Ag0.81AlLi0.19Se2 [I-42d, No. 122]; ML-estimated lattice constant c; 9.8 Å